Machine-learning estimates, not calculations

When Pm-3n Cr3Si(100) on P21/c As2S3(010) is calculated with ML-estimated r2SCAN+rVV10 (remark: this method failed a lab check: work of separation), the ideal work of separation (W_sep) is 2.6 J/m².
We ran ML-estimated r2SCAN+rVV10 on Al₆Ge₅(11-20) [R-3c] on YOF(01-12) [R-3m] and found that its ideal work of separation (W_sep) is 1.2 J/m².
We ran ML-estimated r2SCAN+rVV10 on BaWO₄(001) [I4₁/a] on PrOCl(001) [P4/nmm] and found that its ideal work of separation (W_sep) is 0.8 J/m².
We ran ML-estimated r2SCAN+rVV10 on ZrSiS(001) [P4/nmm] on VB(111) [Cmcm] and found that its ideal work of separation (W_sep) is 1.5 J/m².
When PdCu₃(110) [Pm-3m] on Er(10-11) [P6₃/mmc] is calculated with ML-estimated r2SCAN+rVV10, the ideal work of separation (W_sep) is 3.7 J/m².
When P-3m1 Ta2C(01-11) on Pmmn RuB2(001) is calculated with ML-estimated r2SCAN+rVV10, the ideal work of separation (W_sep) is 4.6 J/m².
When Pbca HfO2(001) on I41/a ZrGeO4(001) is calculated with ML-estimated r2SCAN+rVV10, the ideal work of separation (W_sep) is 3 J/m².
When NbC(100) [Fm-3m] on W(110) [Im-3m] is calculated with ML-estimated r2SCAN+rVV10, the ideal work of separation (W_sep) is 3.9 J/m².
We ran ML-estimated r2SCAN+rVV10 on TaB₂(10-12) [P6/mmm] on LaCuOS(001) [P4/nmm] (remark: this method failed a lab check: work of separation) and found that its ideal work of separation (W_sep) is 2.8 J/m².
We ran ML-estimated r2SCAN+rVV10 on Pt(110) [Fm-3m] on PbZrO₃(100) [Pbam] (remark: this method failed a lab check: work of separation) and found that its ideal work of separation (W_sep) is 1.3 J/m².
We ran ML-estimated r2SCAN+rVV10 on P42/mnm TaO2(100) on R-3m PtCoO2(0001) and found that its ideal work of separation (W_sep) is 3.9 J/m².
We ran ML-estimated r2SCAN+rVV10 on HoMg(110) [Pm-3m] on LiBr(100) [Fm-3m] (remark: this method failed a lab check: work of separation) and found that its ideal work of separation (W_sep) is 0.4 J/m².
We ran ML-estimated r2SCAN+rVV10 on NbB(010) [Cmcm] on HoMg(100) [Pm-3m] and found that its ideal work of separation (W_sep) is 3.2 J/m².
When Pm-3m NiAl(110) on Pnma GdScO3(001) is calculated with ML-estimated r2SCAN+rVV10 (remark: this method failed a lab check: work of separation), the ideal work of separation (W_sep) is 1.7 J/m².
When Pm-3m VRh3(100) on Pm-3n Nb3Pt(110) is calculated with ML-estimated r2SCAN+rVV10, the ideal work of separation (W_sep) is 4.9 J/m².
We ran ML-estimated r2SCAN+rVV10 on In₂S₃(001) [I4₁/amd] on LaAlO₃(01-12) [R-3c] and found that its ideal work of separation (W_sep) is 1 J/m².
When AuSn(10-10) [P6₃/mmc] on Zr₂Se(010) [Pnnm] is calculated with ML-estimated r2SCAN+rVV10, the ideal work of separation (W_sep) is 2.2 J/m².
We ran ML-estimated r2SCAN+rVV10 on Fe(110) [Im-3m] on KDyS₂(10-14) [R-3m] (remark: this method failed a lab check: work of separation) and found that its ideal work of separation (W_sep) is 1.6 J/m².
We ran ML-estimated r2SCAN+rVV10 on Pt(110) [Fm-3m] on Pd₃B(001) [Pnma] and found that its ideal work of separation (W_sep) is 3.5 J/m².
When VH₂(110) [Fm-3m] on SrS(100) [Fm-3m] is calculated with ML-estimated r2SCAN+rVV10 (remark: this method failed a lab check: work of separation), the ideal work of separation (W_sep) is 1.1 J/m².
We ran ML-estimated r2SCAN+rVV10 on P21/c Ba2Bi2O5(100) on R-3m Bi2Se3(0001) and found that its ideal work of separation (W_sep) is 0.2 J/m².
When Ni₅Ge₃(110) [C2] on LiTl(100) [Pm-3m] is calculated with ML-estimated r2SCAN+rVV10, the ideal work of separation (W_sep) is 2.1 J/m².
When MgGeAs₂(001) [I-42d] on PrOCl(001) [P4/nmm] is calculated with ML-estimated r2SCAN+rVV10, the ideal work of separation (W_sep) is 0.5 J/m².
When La₂Pd₂O₅(110) [P4₂/m] on GaPO₄(10-10) [P3₁21] is calculated with ML-estimated r2SCAN+rVV10, the ideal work of separation (W_sep) is 1.1 J/m².
When Fd-3m Si(110) on F-43m YPtSb(110) is calculated with ML-estimated r2SCAN+rVV10, the ideal work of separation (W_sep) is 2.1 J/m².
We ran ML-estimated r2SCAN+rVV10 on LaPd₃(111) [Pm-3m] on Ag(111) [Fm-3m] and found that its ideal work of separation (W_sep) is 2.4 J/m².
When P6322 Ni3N(0001) on P63/mmc TlInS2(0001) is calculated with ML-estimated r2SCAN+rVV10 (remark: this method failed a lab check: work of separation), the ideal work of separation (W_sep) is 1 J/m².
We ran ML-estimated r2SCAN+rVV10 on Cmcm YSi(010) on P42/mnm IrO2(101) and found that its ideal work of separation (W_sep) is 3.2 J/m².
When Nb₆C₅(11-1) [C2/m] on Mo(100) [Im-3m] is calculated with ML-estimated r2SCAN+rVV10, the ideal work of separation (W_sep) is 4.2 J/m².
When Fm-3m CrN(100) on I-42d CuGaSe2(101) is calculated with ML-estimated r2SCAN+rVV10, the ideal work of separation (W_sep) is 1.1 J/m².
We ran ML-estimated r2SCAN+rVV10 on MgPd(100) [Pm-3m] on MnPt(001) [P4/mmm] and found that its ideal work of separation (W_sep) is 3.3 J/m².
When W(110) bonded to Li₃PO₄(010) is calculated with ML-estimated r2SCAN+rVV10 (remark: this method failed a lab check: a work of adhesion's change between two substrates), the separation work is 0.7 J/m².